Machine-learning estimates, not calculations

When NdPt2(110) (Fd-3m) grown on CaTiO3(001) (Pnma) is calculated with surrogate r2SCAN+rVV10 (remark: this method failed a lab check: work of separation), the work of separation is 1.78 J/m².
When Li(110) (Im-3m) grown on GaAs(110) (F-43m) is calculated with surrogate r2SCAN+rVV10 (remark: this method failed a lab check: work of separation), the work of separation is 1.58 J/m².
When Fm-3m TaC(100) on Pnma BaI2(001) is calculated with surrogate r2SCAN+rVV10 (remark: this method failed a lab check: work of separation), the work of separation is 0.48 J/m².
We ran surrogate r2SCAN+rVV10 on PbCl2(001) (Pnma) grown on BP(100) (F-43m) and found that its work of separation is 0.32 J/m².
We ran surrogate r2SCAN+rVV10 on Nb3B4(001) (Immm) grown on ZnSb2O6(100) (P42/mnm) (remark: this method failed a lab check: work of separation) and found that its work of separation is 3.81 J/m².
We ran surrogate r2SCAN+rVV10 on Fm-3m NiSi2(111) on Fm-3m Rh2P(111) and found that its work of separation is 3.08 J/m².
We ran surrogate r2SCAN+rVV10 on Pm-3m Ti3AlC(111) on P63/mmc La(0001) and found that its work of separation is 3.16 J/m².
When the interface between Fe(110) and Al2SiO5(101) is calculated with surrogate r2SCAN+rVV10 (remark: this method failed a lab check: a work of adhesion's change between two substrates), the work of separation is 1.22 J/m².